## InZn3Pd4 (I4/mmm, tetragonal)
ML-r2SCAN meta-GGA results
hyperbolic spectral bandwidth Δ(ħω): 0.00 eV